{"formula": "Hf5Ir", "sg": "Cmmm", "xc": "ML-DFT (r2SCAN)", "incompressibility [GPa]": 128}